# Values estimated by a neural network for known or invented materials (not first-principles results)

## monoclinic RbTlRhMo₂O₁₅P₃ (space group P2₁/m)
ML-r2SCAN+U results
largest atomic magnetic moment: 0.61 μ_B

## monoclinic AlCrO₂ (space group C2/m)
ML-HSE06 results
largest atomic magnetic moment: 3.15 μ_B

## tetragonal AgFeAl₂Tm₃ (space group P4₂/mnm)
ML-r2SCAN+rVV10 results
remark: 4f moments left out
largest atomic magnetic moment: 2.08 μ_B

## hexagonal CePr₂Ni₈As₆Ir₄ (space group P6̄m2)
ML-GGA-PBEsol results
remark: 4f moments left out
largest atomic magnetic moment: 0.280 μ_B